Surrogate-model predictions

Within surrogate HSE06, a complex of tellurium at an oxygen site and an extra, interstitial hydrogen atom in hexagonal La2O3 (space group P-3m1) (remark: shallow levels aren't counted) is found to have a +7/+5 charge-state transition energy above the VBM of 0.63 eV. Within ML-HSE06, the nearest-neighbour configuration of substitutional Ge on the Ti site and the N-on-O substitution in anatase TiO2 is found to have a neutral binding energy of 0.26 eV. Within ML-predicted r2SCAN, vacancy-mediated W_Si (V_Si partner) with charge 0 in SiC (3C) is found to have an energy barrier for diffusion (excluding formation) of 4.67 eV. Within ML-estimated HSE06, Mg on the Hf sublattice paired with one Te atom in place of a host O atom at nearest-neighbour distance in monoclinic HfO2 (remark: shallow levels aren't counted) is found to have a ε(+6/+4) referenced to the valence band edge of 0.6 eV. Within estimated r2SCAN, Ni on the Ga site paired with a Ga vacancy [-4] in GaN (space group P63mc) (wurtzite) is found to have a migration barrier of 2 eV. The P_In-N_i pair in c-In2O3 was studied in ML-predicted HSE06, where its binding energy, neutral complex from neutral partners equals 2.45 eV. A nearest-neighbor pair of interstitial F and interstitial Cr in Hf0.5Zr0.5O2 in hafnia's polar orthorhombic form, with Hf and Zr in alternate (001) planes was studied in surrogate HSE06, where its complex binding energy, Cr_i(+3) + F_i(-1) → Cr_i–F_i(+2) equals 0.86 eV. Within surrogate HSE06, the N_O-Zn_Ge complex in rutile GeO2 is found to have a binding energy associated with N_O(0) + Zn_Ge(-1) → N_O–Zn_Ge(-1) of 0.49 eV. Within ML-estimated HSE06, Hf on Si's site next to Ta on Si's site in β-Si3N4 is found to have a complex binding energy, Hf_Si(-1) + Ta_Si(-1) → Hf_Si–Ta_Si(-2) of 0.83 eV. Within ML-HSE06, the C_N-Al_i complex in wurtzite AlN (remark: shallow levels aren't counted) is found to have a +2/0 ionization level above the VBM of 4.23 eV. The -1 state of Y_Mg bound to a nearest-neighbour Mg vacancy in MgO (space group Fm-3m) (rock-salt) was studied in surrogate r2SCAN, where its migration enthalpy equals 2.94 eV. Within surrogate HSE06, a complex of the Cr interstitial and one Al atom in place of a host Zn atom at nearest-neighbour separation in wurtzite ZnO (remark: shallow levels aren't counted) is found to have a +2/+1 thermodynamic level below the CBM of 0.74 eV. Within ML-estimated HSE06, a Cr_i interstitial beside the aluminum vacancy in rhombohedral LaAlO3 is found to have a pair binding energy for a Fermi level at the conduction band's bottom of 0.48 eV. Sn on Si's site next to Zn on Si's site in α-quartz SiO2 was studied in ML-HSE06 (remark: shallow levels aren't counted), where its transition level above valence band (-1/-2) equals 2.94 eV. Ag on W's site next to Ge on W's site in bulk 2H-WSe2 was studied in ML-estimated HSE06, where its binding energy (positive if they attract) (Fermi level at the conduction band's bottom) equals -1.08 eV. Within ML-estimated HSE06, a complex of Ca on the Zr site and P in place of one O atom in monoclinic ZrO2 (remark: shallow levels aren't counted) is found to have a +3/+1 ionization level above the VBM of 2.62 eV. Within ML-HSE06, a single Ga atom replacing O next to Al occupying one Ga site in monoclinic Ga2O3 (remark: shallow levels aren't counted) is found to have a E(0/-1) − E_VBM of 3.37 eV. Within estimated HSE06, a Li interstitial beside substitutional Ag on the Ge sublattice in diamond-cubic Ge (space group Fd-3m) (remark: shallow levels aren't counted) is found to have a thermodynamic charge transition level (0/-1) from the valence band of 0.31 eV. Within ML-estimated HSE06, migration of interstitial ruthenium in BN (space group P63/mmc) (hexagonal, charge +2) is found to have a migration barrier of 0.88 eV. Cu at a site normally held by In paired with the Cd_In substitutional defect at nearest-neighbour distance in zinc-blende InP (space group F-43m) was studied in ML-HSE06, where its energy lowering upon pairing, Cd_In(-1) + Cu_In(0) → Cd_In–Cu_In(-1) equals 0.15 eV. Within ML-estimated HSE06, the Sr_Si substitutional defect adjacent to a single Cr interstitial in zircon (ZrSiO4) is found to have a binding energy (positive if they attract) (Fermi level at the valence band's top) of -0.62 eV. An interstitial Si atom directly beside interstitial Co in diamond cubic Si (space group Fd-3m) was studied in ML-HSE06 (remark: shallow levels aren't counted), where its +1/0 level relative to the VBM equals 0.56 eV. P replacing a C atom beside substitutional La on the C sublattice in C (space group Fd-3m) was studied in ML-estimated HSE06 (remark: shallow levels aren't counted), where its position of the 0/-2 level above the VBM equals 5.3 eV. S on O's site next to interstitial Cl in θ-Al2O3 (space group C2/m) was studied in ML-estimated HSE06, where its charge-conserving binding energy for S_O(0) + Cl_i(-1) → S_O–Cl_i(-1) equals 0.47 eV. Within ML-predicted HSE06, a Ca atom occupying an Y site beside a Be atom occupying an Y site in bixbyite Y2O3 is found to have a binding energy (positive if they attract) (between neutral defects) of 1.15 eV. Within estimated HSE06, interstitial N beside a Si_Ga substitution in zinc-blende GaAs is found to have a binding energy associated with Si_Ga(+1) + N_i(0) → Si_Ga–N_i(+1) of 0.39 eV. An extra, interstitial C atom next to interstitial N in fluorite CeO2 was studied in estimated HSE06, where its fixed-charge binding energy for C_i(+4) + N_i(+1) → C_i–N_i(+5) equals 0.32 eV. Within surrogate HSE06, a complex of C at a Sn site and Si on the Sn site in cassiterite (SnO2) is found to have a binding energy (Fermi level at the valence band's top) of 0.92 eV.